## CO₇Ta₂ (#14), Taᵢ defect
ML-r2SCAN+rVV10 with HSE06 band edges results
remark: further charges may be stable
ε(+/0) − Ev: 3.97 eV

## aluminum carbide Al₄C₃ (#166), Mn_Al defect
ML-hybrid DFT (HSE06) results
remark: further charges may be stable
ε(+/0) − Ev: 0.53 eV

## Mg3Ga2P4 (C2/m), Si on Ga's site
ML-hybrid DFT (HSE06) results
remark: further charges may be stable
ε(+/0) − Ev: 1.01 eV

## magnesium beryllium telluride MgBe₂₅Te₂₆ (#143), v_Te defect
ML-hybrid DFT (HSE06) results
remark: further charges may be stable
ε(+/0) − Ev: 1.33 eV

## gallium aluminum antimonide Ga₂AlSb₃ (#119), Sb_Ga defect
ML-hybrid DFT (HSE06) results
remark: further charges may be stable
ε(+/0) − Ev: 0.80 eV

## MgO₄Te (#13), Mn_Mg defect
ML-hybrid DFT (HSE06) results
remark: further charges may be stable
ε(+/0) − Ev: 2.16 eV

## ZnGa3ON3 (P1), Si on Ga's site
ML-r2SCAN with HSE06 band edges results
remark: further charges may be stable
ε(+/0) − Ev: 2.59 eV

## strontium zinc arsenide Sr₂Zn₂As₃ (#12), Se_As defect
ML-DD-RSH-CAM results
remark: further charges may be stable
ε(+/0) − Ev: 0.63 eV

## cobalt indium sulfide CoIn₂S₄ (#63), Mn_In defect
ML-r2SCAN with HSE06 band edges results
remark: further charges may be stable
ε(+/0) − Ev: 0.50 eV

## gamma-NOTa, F_O defect
ML-DD-RSH-CAM results
remark: further charges may be stable
ε(+/0) − Ev: 3.85 eV

## chalcopyrite BeGeN₂, Mg_Ge defect
ML-r2SCAN with HSE06 band edges results
remark: further charges may be stable
ε(+/0) − Ev: 0.59 eV

## calcium beryllium zinc nitride CaBeZn₄N₄ (#146), v_N defect
ML-hybrid DFT (HSE06) results
remark: further charges may be stable
ε(+/0) − Ev: 1.95 eV